{"formula": "AlGaSb (Al content 62.5%)/AlGaSb (Al content 37.5%) heterojunction, coherently strained to (001)-oriented InAs0.9375Sb0.0625", "xc": "ML-HSE06 + spin-orbit coupling", "remark": "this method failed a lab check", "ΔEc (Al0.375Ga0.625Sb relative to Al0.625Ga0.375Sb) [eV]": -0.13}
{"formula": "monoclinic lutetium nickel carbide (Lu4Ni2C5)", "sg": "P21/m, monoclinic", "xc": "ML-DFT-r2SCAN", "remark": "without LO-TO splitting", "maximum zone-center phonon frequency (no LO-TO splitting) [cm-1]": 1394}
{"formula": "a-Si0.82Ba0.18O0.854N0.644", "xc": "ML-r2SCAN+rVV10", "remark": "a learned potential made the glass", "mass density [g/cm3]": 3.33}
{"formula": "monoclinic rubidium lead thorium selenide (Rb2PbThSe4)", "sg": "P2/m, monoclinic", "xc": "ML-r2SCAN+rVV10", "estimated band gap [eV]": 1.94}
{"formula": "hexagonal intermetallic Hf5Hg4", "sg": "P63/mcm, hexagonal", "xc": "ML-DFT-r2SCAN", "elastic shear modulus [GPa]": 47.5}
{"formula": "monolayer SnO on ZrSiTe", "xc": "ML-r2SCAN+rVV10", "unrelaxed interfacial cleavage energy [J m⁻²]": 0.39}
{"formula": "tetragonal magnesium cadmium tin arsenide (MgCdSn2As4)", "sg": "I-4, tetragonal", "case": "Nb atom occupying a Sn lattice site", "xc": "ML-r2SCAN+rVV10 with HSE06 band edges", "remark": "further charges may be stable", "trap level Et − Ev (+1/0) [eV]": 0.46}
{"formula": "K3NbO4", "sg": "P2/c", "case": "(100) surface", "xc": "ML-DFT-r2SCAN", "surface energy [J m⁻²]": 0.37}
{"formula": "a-(Al2O3)0.435(B2O3)0.304(ZrO2)0.261", "xc": "ML-r2SCAN+rVV10", "remark": "a learned potential made the glass", "formation energy per atom (E_form) [eV/atom]": -3.05}
{"formula": "cubic samarium copper antimonide (Sm3Cu3Sb4)", "sg": "I-43d, cubic", "case": "Ni in an interstitial position", "xc": "an ML model of the study of a defect (r2SCAN, against HSE06's band edges)", "remark": "further charges may be stable", "E_form (mid-gap Fermi level, growth conditions favoring the defect) [eV]": 1.43}
{"formula": "P-43m Cu3VS4 (110)/Pnnm FeP2 (101)", "xc": "ML-r2SCAN+rVV10", "remark": "this method failed a lab check", "work of separation W_sep [J m⁻²]": 1.29}
{"formula": "In0.75Al0.25As0.125Sb0.875/In0.5Al0.25Ga0.25Sb on In0.875Al0.125Sb(001)", "xc": "ML-HSE06 + spin-orbit coupling", "remark": "this method failed a lab check", "ΔEc (In0.5Al0.25Ga0.25Sb relative to In0.75Al0.25As0.125Sb0.875) [eV]": 0.09}